Machine-learning estimates, not calculations

When an InTaO4 (010)/tetragonal ZrO2 (100) junction is calculated with estimated r2SCAN+rVV10, the work of separation W_sep is 1.69 J/m^2.

When a ZrGe (001)/Fe3Al (100) junction is calculated with estimated r2SCAN+rVV10, the work of separation W_sep is 3.41 J/m^2.

We ran estimated r2SCAN+rVV10 on Fm-3m ZrC(100) on Pm-3m TmIn3(111) and found that its work of separation W_sep is 1.74 J/m^2.

We ran estimated r2SCAN+rVV10 on a Ru (0001)/AgCuS (001) junction (remark: this method failed a lab check: work of separation) and found that its work of separation W_sep is 2.71 J/m^2.

We ran estimated r2SCAN+rVV10 on Pd (001) deposited on TiSi-terminated Mn5Si3-structured Ti5Si3 (0001) (remark: this method has passed no lab check, and failed one on pairs that react) and found that its work of separation W_sep is 4.39 J/m^2.

We ran estimated r2SCAN+rVV10 on a NbPd3 (112)/Er (10-10) junction and found that its work of separation W_sep is 3.54 J/m^2.

We ran estimated r2SCAN+rVV10 on a tetragonal MoO2 (100)/CuBSe2 (110) junction (remark: this method failed a lab check: work of separation) and found that its work of separation W_sep is 1.11 J/m^2.

When Pmmn Ag3Sn(100) on Pm-3m HfRu(100) is calculated with estimated r2SCAN+rVV10, the work of separation W_sep is 2.97 J/m^2.

When a Ru2Si (001)/Ac (111) junction is calculated with estimated r2SCAN+rVV10, the work of separation W_sep is 3.28 J/m^2.

When a TiAl (001)/TaB2 (10-11) junction is calculated with estimated r2SCAN+rVV10, the work of separation W_sep is 4.76 J/m^2.

When P63/mmc Co(10-11) on Pnma PtSi(011) is calculated with estimated r2SCAN+rVV10, the work of separation W_sep is 3.34 J/m^2.

When a NbTe2 (10-1)/Bi2Se3 (0001) junction is calculated with estimated r2SCAN+rVV10 (remark: this method failed a lab check: work of separation), the work of separation W_sep is 0.2 J/m^2.

When Cmc21 K2S3(110) on Cmcm BaPdS2(110) is calculated with estimated r2SCAN+rVV10, the work of separation W_sep is 0.48 J/m^2.

We ran estimated r2SCAN+rVV10 on a ZnSe (100)/SrTiO3 (110) junction and found that its work of separation W_sep is 0.68 J/m^2.

When Pm-3m AuZn(110) on P-3m1 Mg3Sb2(10-11) is calculated with estimated r2SCAN+rVV10 (remark: this method failed a lab check: work of separation), the work of separation W_sep is 1.2 J/m^2.

When a Dy (0001)/cubic TaN (100) junction is calculated with estimated r2SCAN+rVV10, the work of separation W_sep is 2.88 J/m^2.

When a trigonal La2O3 (0001)/RbTmO2 (10-14) junction is calculated with estimated r2SCAN+rVV10, the work of separation W_sep is 0.93 J/m^2.

We ran estimated r2SCAN+rVV10 on a Nd2O3 (0001)/RbHoO2 (0001) junction and found that its work of separation W_sep is 0.21 J/m^2.

We ran estimated r2SCAN+rVV10 on a Zr2Si (001)/Co2FeAl (100) junction and found that its work of separation W_sep is 5.16 J/m^2.

We ran estimated r2SCAN+rVV10 on Au (001) deposited on scheelite-structured LiYF4 (101) (remark: this method failed a lab check: a work of adhesion's change between two substrates) and found that its work of separation W_sep is 0.41 J/m^2.

We ran estimated r2SCAN+rVV10 on a Mg2Sn (111)/BaSnF6 (11-20) junction and found that its work of separation W_sep is 0.66 J/m^2.

When a Cr5B3 (101)/Ir (110) junction is calculated with estimated r2SCAN+rVV10, the work of separation W_sep is 5.7 J/m^2.

When a MgAg (100)/HfW2 (111) junction is calculated with estimated r2SCAN+rVV10, the work of separation W_sep is 3.21 J/m^2.

When Ca (001) deposited on Al2O3 (01−12) (corundum type) is calculated with estimated r2SCAN+rVV10 (remark: this method failed a lab check: a work of adhesion's change between two substrates), the work of separation W_sep is 1.21 J/m^2.

When a Ti2AlN (0001)/Pt2B (0001) junction is calculated with estimated r2SCAN+rVV10, the work of separation W_sep is 6.25 J/m^2.

We ran estimated r2SCAN+rVV10 on a Cd (0001)/Os (10-11) junction and found that its work of separation W_sep is 2.98 J/m^2.

When a PrMg2 (111)/β-W (111) junction is calculated with estimated r2SCAN+rVV10, the work of separation W_sep is 3.53 J/m^2.

We ran estimated r2SCAN+rVV10 on an Ag (100)/BaCu2O2 (101) junction (remark: this method failed a lab check: work of separation) and found that its work of separation W_sep is 0.73 J/m^2.

We ran estimated r2SCAN+rVV10 on a Zr5Al3C (10-10)/TlBr (110) junction (remark: this method failed a lab check: work of separation) and found that its work of separation W_sep is 0.91 J/m^2.

We ran estimated r2SCAN+rVV10 on Fd-3m Bi2Ir2O7(111) on P4/mmm FePt(101) and found that its work of separation W_sep is 2.07 J/m^2.

When a Co2AlSi2 (11-20)/AlInP2 (100) [zincblende (110)] junction is calculated with estimated r2SCAN+rVV10 (remark: this method failed a lab check: work of separation), the work of separation W_sep is 1.8 J/m^2.

We ran estimated r2SCAN+rVV10 on a NbAu2 (11-20)/BaNiF6 (11-20) junction (remark: this method failed a lab check: work of separation) and found that its work of separation W_sep is 2.17 J/m^2.